Surrogate-model predictions (not calculations):

According to ML-r2SCAN+rVV10 with HSE06 band edges, P63/mmc MnAs(10-11) on P-3m1 CaZn2P2(10-11) (remark: this method failed a lab check) has an electron barrier height of 0.81 eV.

According to ML-r2SCAN+rVV10, Cu2NpBr6 in Pnn2, orthorhombic has a bulk modulus of 19.9 GPa.

At the ML-HSE06 + spin-orbit coupling level, Zn0.75Cd0.25Te/Hg0.1875Cd0.8125Se on ZnTe(001) (remark: this method failed a lab check) shows a conduction band offset of Hg0.1875Cd0.8125Se with respect to Zn0.75Cd0.25Te of -1.38 eV.

According to ML-r²SCAN, the (Sr_Si + Si_Sr) defect complex in Sr5Si2N6 in P-1, triclinic (charge: 0) has a close anti-site pair energy of 4.81 eV.

According to ML-r2SCAN with HSE06 band edges, Sn on Ca's site in Ca2SnO4 in Cmce (in the growth that favours it most) (remark: further charges may be stable) has an energy of defect formation with the Fermi level at the gap centre of 0.20 eV.

At the ML-r²SCAN level, Er14MgSb21P7Rh30 in P-4m2, tetragonal shows a heat of formation of -0.96 eV/atom.

At the ML-r²SCAN level, Cr3C2N in P-62m, hexagonal shows a plasma energy of 4.00 eV.

According to ML-HSE06 on a learned potential's paths, V_Eu migration in NaEuP3O9 in P-1, triclinic (ion charge: 2, path: the easiest) has a barrier height for migration of 2.03 eV.

According to ML-r²SCAN, a LaB6/CdZnTe2(110) Schottky contact has an interfacial energy of 1.01 J/m^2.

At the ML-HSE06 level, a Ba2TmTaO6(10-1) slab in P21/c, monoclinic (from the bulk band edges) (remark: 4f levels left out) shows an ionization potential of 6.77 eV.

At the ML-r2SCAN+rVV10 with HSE06 band edges level, NiAl(110) on SiO2(111) (α-cristobalite structure) shows an electron barrier height of 4.49 eV.

At the ML model of a dielectric-dependent hybrid + spin-orbit coupling level, the interface of β-(AlxGa1−x)2O3 (x = 0.625) with β-(AlxGa1−x)2O3 (x = 0.75), pseudomorphic on β-In0.25Ga1.75O3(010) (remark: this method failed a lab check) shows a conduction band offset of β-Al1.5Ga0.5O3 with respect to β-Al1.25Ga0.75O3 of 0.17 eV.

At the ML-r2SCAN+rVV10 with HSE06 band edges level, C2/c PaCl5(11-1) on I-42d CuInS2(101) shows a valence band offset of PaCl5 with respect to CuInS2 of -2.35 eV.

According to ML-r²SCAN, K2Nb4O11 in P-1, triclinic has a high-frequency relative permittivity of 4.58.

According to ML-r²SCAN, Y6Cu2P in Immm has an estimated band gap of 0.00 eV.

According to ML-r2SCAN+rVV10, non-crystalline Sb-As-Se (29 at.% As and 29 at.% Se, balance Sb) (remark: a learned potential made the glass) has a Young's modulus of 26.3 GPa.